| Crystal | Space group | System | Method | Remark | Result |
|---|---|---|---|---|---|
| double-layer GaSiTe | - | - | ML-r2SCAN+rVV10 | this method failed a lab check | work of separation 0.255 J/m^2 |
| trigonal ScGa3S6(11-20) surface | P-31c, trigonal | from the bulk band edges | ML-r2SCAN+rVV10 | - | E_vac − E_VBM 6.49 eV |
| K2CrO4 | Pnma | - | ML-r2SCAN+U | - | CBM effective mass 8.1 m_e |
| cubic Ge(100) with a tetragonal Pd4S(001) overlayer | - | - | ML-r2SCAN+rVV10 | this method failed a lab check | work of separation 3.26 J/m^2 |
| hexagonal Ba2Mn6Se9 | P-62m, hexagonal | - | ML-r2SCAN | - | shear modulus 19.2 GPa |
| a-ZnInSnOx (Zn:In:Sn = 66:23:11) | - | - | ML-r2SCAN | a learned potential made the glass | static relative permittivity 14.2 |
| rhombohedral Y8ThN6 | R-3, rhombohedral | - | ML-r2SCAN | - | electron-phonon resistivity at 300 K 31.6 μΩ·cm |
| Na3SmSb2 | Ibam | - | ML-HSEsol | 4f levels left out | predicted band gap 1.18 eV |
| monoclinic BaRh4S8(001) surface | C2/m, monoclinic | - | ML-r2SCAN | - | E_vac − E_VBM 2.80 eV |
| BiSb3S6 | I-42m | - | ML-r2SCAN | - | ε_inf 11.3 |
| hexagonal Ta2AlSi | P6_3/mmc, hexagonal | - | ML-r2SCAN | - | electron-phonon resistivity at 300 K 18.9 μΩ·cm |
| trigonal MnNi2InN | P-3m1, trigonal | - | ML-r2SCAN | - | compression modulus 157 GPa |
| amorphous Mg43Hf38Pb12Si7 oxide | - | - | ML-r2SCAN+rVV10 | a learned potential made the glass | material density 6.78 g/cm³ |
| orthorhombic PdSbS | Pbcn, orthorhombic | - | ML-HSE06+D3 | - | enthalpy of formation -0.43 eV/atom |
| hexagonal KW3Te3(12-30) surface | P6_3/m, hexagonal | - | ML-r2SCAN+rVV10 | - | E_surf 0.33 J/m^2 |
| cubic Ba2SrZr21Bi6P6 | F-43m, cubic | - | ML-r2SCAN | - | enthalpy of formation -0.78 eV/atom |
| rhombohedral HfS2 (hafnium(IV) sulfide) | R-3m, rhombohedral | interstitial H | ML-HSE06 | further charges may be stable | (−/0) thermodynamic transition level above the valence band edge 1.76 eV |
| interface of Ba0.5Sr0.5Zr0.25Ge0.75O3 with NaTaO3 grown on LaAl0.75Ga0.25O3(001) | - | - | an ML model of a dielectric-dependent hybrid + SOC | this method failed a lab check | barrier height for holes going from the first layer to the second layer 0.44 eV |
| double-layer AcAgP2Se6 | - | - | ML-r2SCAN+rVV10 | this method failed a lab check | work of separation 0.264 J/m^2 |
| interface of ZnTe0.5Se0.5 with Ga0.375In0.625As grown on GaAs(001) | - | - | ML-HSE06 + SOC | this method failed a lab check | barrier height for electrons going from the first layer to the second layer -0.95 eV |
| trigonal NaLaCd2Se4 | P-3m1, trigonal | - | ML-r2SCAN+rVV10 | - | enthalpy of formation -1.32 eV/atom |
| Sn(100) on Y2SiO5(−111) (X2 oxyorthosilicate structure) | - | - | ML-r2SCAN+rVV10 | this method failed a lab check | work of separation 0.66 J/m^2 |
| monoclinic Ca3Y4Te8 | C2/m, monoclinic | - | ML-r2SCAN+rVV10 | - | compression modulus 47.5 GPa |
| Zr5Ge3 contact on diamond(001) | - | - | ML-r2SCAN with HSE06 band edges | this method failed a lab check | Schottky barrier to the conduction band 3.97 eV |
| tetragonal Na2AgS2 | P-42_1m, tetragonal | - | ML-r2SCAN | - | shear modulus 13.8 GPa |
| Zr2CuAs | P21/m | (10-1) surface | ML-r2SCAN | - | work function Φ 3.65 eV |
| amorphous Hf67Al28Zr5 oxynitride with 63% N | - | - | ML-r2SCAN+rVV10 | a learned potential made the glass | formation energy -2.32 eV/atom |
| tetragonal CaPtAsO(102) surface | P4/nmm, tetragonal | - | an ML model of the study of adsorption in HSE06 (starting from r2SCAN's structures) | - | O adsorption energy (HSE06) 0.87 eV |
| Ir(111) on Y2O3(110) (bixbyite structure) | - | - | ML-r2SCAN+rVV10 with HSE06 band edges | - | Schottky barrier to the conduction band 2.86 eV |
| NbRh contact on BeTe(001) | - | - | ML-r2SCAN with HSE06 band edges | this method failed a lab check | Schottky barrier to the conduction band 2.03 eV |
| NiGa contact on GaP(001) | - | - | ML-r2SCAN | - | interfacial energy 0.99 J/m^2 |
| tetragonal Al2TeSe2 | I4_1md, tetragonal | Te vacancy | ML-r2SCAN+rVV10 with HSE06 band edges | further charges may be stable | (−/0) thermodynamic transition level above the valence band edge 2.12 eV |